Surrogate-model predictions

tantalum carbide (100) (Fm3̄m) deposited on nickel fluoride (110) (P4₂/mnm)
functional: surrogate r2SCAN+rVV10
remark: this method failed a lab check: work of separation
interfacial work of separation: 1.39 J/m^2

iridium (001)/B-terminated aluminium diboride-structured aluminum diboride (0001)
functional: surrogate r2SCAN+rVV10
remark: this method has passed no lab check, and failed one on pairs that react
interfacial work of separation: 4.55 J/m^2

scandium borate (101̄1) (R3̄c) deposited on SrBiO₃ (101̄) (P2₁/c)
functional: surrogate r2SCAN+rVV10
interfacial work of separation: 1.02 J/m^2

platinum monogermanide (011) (Pnma) deposited on K₂PtS₂ (011) (Immm)
functional: surrogate r2SCAN+rVV10
remark: this method failed a lab check: work of separation
interfacial work of separation: 0.85 J/m^2

strontium zirconate (100) (Pm3̄m) deposited on InGaAs₂ (001) (P4̄m2) [zincblende (100)]
functional: surrogate r2SCAN+rVV10
interfacial work of separation: 1.37 J/m^2

strontium titanate (100) (Pm3̄m) deposited on PtGeSe (010) (Pca2₁)
functional: surrogate r2SCAN+rVV10
interfacial work of separation: 0.6 J/m^2

SrMg (100) (Pm3̄m) deposited on SrAs (101̄0) (P6̄2m)
functional: surrogate r2SCAN+rVV10
remark: this method failed a lab check: work of separation
interfacial work of separation: 1.23 J/m^2

aluminum (001)/rock salt-structured lithium chloride (110)
functional: surrogate r2SCAN+rVV10
remark: this method failed a lab check: a work of adhesion's change between two substrates
interfacial work of separation: 0.26 J/m^2

Sr₃BiN (100) (Pm3̄m) deposited on potassium iodide (100) (Fm3̄m)
functional: surrogate r2SCAN+rVV10
interfacial work of separation: 0.49 J/m^2

Al(111) on Ti-ended CaTiO3(010) (orthorhombic perovskite structure)
functional: surrogate r2SCAN+rVV10
remark: this method failed a lab check: a work of adhesion's change between two substrates
interfacial work of separation: 1.46 J/m^2

potassium bismuthide (0001) (P6₃/mmc) deposited on CaTa₄O₁₁ (112̄0) (P6₃22)
functional: surrogate r2SCAN+rVV10
interfacial work of separation: 1.22 J/m^2

P63/mmc Ru(0001) on Im-3m Li(110)
functional: surrogate r2SCAN+rVV10
interfacial work of separation: 2.42 J/m^2